{"formula": "InTi2Si4", "sg": "Cm", "xc": "ML-r²SCAN", "imaginary part of the dielectric constant due to interband transitions at 0.5 eV": 46}
{"formula": "Sc2MgHfIr4", "sg": "R-3m", "xc": "ML-r²SCAN", "imaginary part of the dielectric constant due to interband transitions at 0.5 eV": 85}
{"formula": "TiPtGa", "sg": "P-62c", "xc": "ML-r²SCAN", "imaginary part of the dielectric constant due to interband transitions at 0.5 eV": 30.3}
{"formula": "Hg2InBr", "sg": "Cmcm", "xc": "ML-r²SCAN+rVV10", "imaginary part of the dielectric constant due to interband transitions at 0.5 eV": 0.94}
{"formula": "YZn3Bi2", "sg": "C2/c", "xc": "ML-r²SCAN+rVV10", "imaginary part of the dielectric constant due to interband transitions at 0.5 eV": 42.7}
{"formula": "LaGa5Sn", "sg": "P4/mmm", "xc": "ML-r²SCAN", "imaginary part of the dielectric constant due to interband transitions at 0.5 eV": 133}
{"formula": "Be2Zn2In3Cu20Ag3", "sg": "R-3m", "xc": "ML-r²SCAN", "imaginary part of the dielectric constant due to interband transitions at 0.5 eV": 139}
{"formula": "Sr2Al3Zn3In3Ga11Pd6", "sg": "P-3m1", "xc": "ML-r²SCAN", "imaginary part of the dielectric constant due to interband transitions at 0.5 eV": 89}
{"formula": "MgRhTe", "sg": "F-43m", "xc": "ML-r²SCAN", "imaginary part of the dielectric constant due to interband transitions at 0.5 eV": 16.0}
{"formula": "CaY2Ag2Al7", "sg": "R-3m", "xc": "ML-r²SCAN", "imaginary part of the dielectric constant due to interband transitions at 0.5 eV": 50}
{"formula": "CrGeSN", "sg": "P4/mmm", "xc": "ML-r²SCAN", "imaginary part of the dielectric constant due to interband transitions at 0.5 eV": 14.9}
{"formula": "Ga4RuMn2", "sg": "Cm", "xc": "ML-r²SCAN", "imaginary part of the dielectric constant due to interband transitions at 0.5 eV": 48}
{"formula": "Zr2Pd", "sg": "I4/mcm", "xc": "ML-r²SCAN", "imaginary part of the dielectric constant due to interband transitions at 0.5 eV": 111}
{"formula": "Ba2GaSn3", "sg": "Cm", "xc": "ML-r²SCAN", "imaginary part of the dielectric constant due to interband transitions at 0.5 eV": 12.2}
{"formula": "Hf5Mg8TiIn7Pd2", "sg": "Pm", "xc": "ML-r²SCAN", "imaginary part of the dielectric constant due to interband transitions at 0.5 eV": 57}
{"formula": "Nb2ZrAl", "sg": "Pnma", "xc": "ML-r²SCAN", "imaginary part of the dielectric constant due to interband transitions at 0.5 eV": 91}
{"formula": "BaRhZnGa2", "sg": "P4/mmm", "xc": "ML-r²SCAN", "imaginary part of the dielectric constant due to interband transitions at 0.5 eV": 6.1}
{"formula": "Pt2TaAl", "sg": "P4/mmm", "xc": "ML-r²SCAN", "imaginary part of the dielectric constant due to interband transitions at 0.5 eV": 49}
{"formula": "Mg5Zn2W", "sg": "P6_3/mmc", "xc": "ML-r²SCAN", "imaginary part of the dielectric constant due to interband transitions at 0.5 eV": 58}
{"formula": "In7Mn", "sg": "Pmma", "xc": "ML-r²SCAN", "imaginary part of the dielectric constant due to interband transitions at 0.5 eV": 168}
{"formula": "Y2Cr4Ga5", "sg": "Fmmm", "xc": "ML-r²SCAN", "imaginary part of the dielectric constant due to interband transitions at 0.5 eV": 38.0}
{"formula": "Fe7CuNiAs18", "sg": "P-3m1", "xc": "ML-r²SCAN", "imaginary part of the dielectric constant due to interband transitions at 0.5 eV": 32.5}
{"formula": "Sc3Zn2Sn", "sg": "P4/mmm", "xc": "ML-r²SCAN", "imaginary part of the dielectric constant due to interband transitions at 0.5 eV": 28.8}
{"formula": "Ca2CuSbP", "sg": "Cmc2_1", "xc": "ML-r²SCAN+rVV10", "imaginary part of the dielectric constant due to interband transitions at 0.5 eV": 11.4}
{"formula": "LaYP2", "sg": "P4/mmm", "xc": "ML-r²SCAN+rVV10", "imaginary part of the dielectric constant due to interband transitions at 0.5 eV": 7.1}
{"formula": "Ni3AlSi", "sg": "C2/m", "xc": "ML-r²SCAN", "imaginary part of the dielectric constant due to interband transitions at 0.5 eV": 61}
{"formula": "ScAl6Cu", "sg": "P4/mmm", "xc": "ML-r²SCAN", "imaginary part of the dielectric constant due to interband transitions at 0.5 eV": 77}
{"formula": "Bi3C2Se9N4", "sg": "P4mm", "xc": "ML-r²SCAN+rVV10", "imaginary part of the dielectric constant due to interband transitions at 0.5 eV": 2.51}
{"formula": "MgNi8Sn2", "sg": "Immm", "xc": "ML-r²SCAN", "imaginary part of the dielectric constant due to interband transitions at 0.5 eV": 92}
{"formula": "LaCuAuSn", "sg": "F-43m", "xc": "ML-r²SCAN", "imaginary part of the dielectric constant due to interband transitions at 0.5 eV": 19.1}
{"formula": "Sr2EuReO6", "sg": "Fm-3m", "xc": "ML-r²SCAN", "imaginary part of the dielectric constant due to interband transitions at 0.5 eV": 7.2}
{"formula": "Ag2Ta3TeS6", "sg": "Amm2", "xc": "ML-r²SCAN", "imaginary part of the dielectric constant due to interband transitions at 0.5 eV": 2.57}